# ML estimates for materials that may not exist (not simulated directly)

According to ML-r2SCAN+rVV10, Hf (0001) with a Co₂MnGa (110) overlayer (remark: this method failed a lab check) has a work of separation of 4.5 J/m2. According to ML-r2SCAN+rVV10, Nb₂GaC (0001) with a Ni₂In₃ (0001) overlayer (remark: this method failed a lab check) has a work of separation of 3.4 J/m2. According to ML-r2SCAN+rVV10, CuInS₂ (101) with a SrBr₂ (110) overlayer (remark: this method failed a lab check) has a work of separation of 0.5 J/m2. At the ML-r2SCAN+rVV10 level, R-3m NiBr2(0001) on P21/m TiS3(001), fit 2 (remark: this method failed a lab check) shows a work of separation of 0.3 J/m2. According to ML-r2SCAN+rVV10, CaZn₂As₂ (10-11) with a Cu₃VS₄ (110) overlayer (remark: this method failed a lab check) has a work of separation of 0.8 J/m2. According to ML-r2SCAN+rVV10, ScAl₃N₄ (010) [wurtzite (11-20)] with a LiPb (10-11) overlayer (remark: this method failed a lab check) has a work of separation of 1.2 J/m2. At the ML-r2SCAN+rVV10 level, MgB₂ (10-11) with a Hf (0001) overlayer (remark: this method failed a lab check) shows a work of separation of 3.7 J/m2. At the ML-r2SCAN+rVV10 level, GaSb (110) with a Pd (110) overlayer, fit 2 (remark: this method failed a lab check) shows a work of separation of 3.1 J/m2. At the ML-r2SCAN+rVV10 level, P63/mmc Mg(0001) on P3121 GeO2(01-11), fit 2 (remark: this method failed a lab check) shows a work of separation of 2.7 J/m2. According to ML-r2SCAN+rVV10, TiB₂ (10-12) with a ScAs (100) overlayer (remark: this method failed a lab check) has a work of separation of 2.4 J/m2. According to ML-r2SCAN+rVV10, Sc₃InN (110) with a LaMg₃ (111) overlayer, fit 4 (remark: this method failed a lab check) has a work of separation of 2.0 J/m2. At the ML-r2SCAN+rVV10 level, hexagonal NbN (10-10) with a Cu₂GeS₃ (010) overlayer, fit 2 (remark: this method failed a lab check) shows a work of separation of 0.8 J/m2. According to ML-r2SCAN+rVV10, CaTiO₃ (010) with a ScAl₃ (100) overlayer (remark: this method failed a lab check) has a work of separation of 2.2 J/m2. At the ML-r2SCAN+rVV10 level, TiB (001) with a Ni₃P (110) overlayer (remark: this method failed a lab check) shows a work of separation of 4.1 J/m2. According to ML-r2SCAN+rVV10, K₃AuO (110) with a Bi₂Al₄O₉ (010) overlayer (remark: this method failed a lab check) has a work of separation of 0.8 J/m2. At the ML-r2SCAN+rVV10 level, WP₂ (010) with an InP (110) overlayer (remark: this method failed a lab check) shows a work of separation of 1.2 J/m2. At the ML-r2SCAN+rVV10 level, Cs₂SnCl₆ (111) with a Bi₂Se₃ (0001) overlayer (remark: this method failed a lab check) shows a work of separation of 0.2 J/m2. At the ML-r2SCAN+rVV10 level, WS₂ (0001) with a CuMnAs (100) overlayer (remark: this method failed a lab check) shows a work of separation of 0.5 J/m2. According to ML-r2SCAN+rVV10, Fm-3m TbAs(100) on P42/mnm MgF2(100) (remark: this method failed a lab check) has a work of separation of 0.6 J/m2. At the ML-r2SCAN+rVV10 level, SrHfO₃ (010) with an Ir₄Si₅ (001) overlayer (remark: this method failed a lab check) shows a work of separation of 2.1 J/m2. According to ML-r2SCAN+rVV10, KNdTe₂ (10-14) with a Tm (10-11) overlayer (remark: this method failed a lab check) has a work of separation of 1.2 J/m2. At the ML-r2SCAN+rVV10 level, Te₃SeO₈ (001) with an Ag (111) overlayer (remark: this method failed a lab check) shows a work of separation of 0.4 J/m2. According to ML-r2SCAN+rVV10, TaN (10-11) (P-6m2) with a MgBr₂ (0001) overlayer (remark: this method failed a lab check) has a work of separation of 0.7 J/m2. According to ML-r2SCAN+rVV10, SmRh (111) with an Ag₂BaGeS₄ (100) overlayer (remark: this method failed a lab check) has a work of separation of 2.1 J/m2.